Estimated by a model fitted to DFT

Compound	Functional	Remark	Separation work [J/m²]
lanthanum hexaboride (111) grown on calcium selenide (100)	estimated r2SCAN+rVV10	this method failed a lab check: work of separation	0.53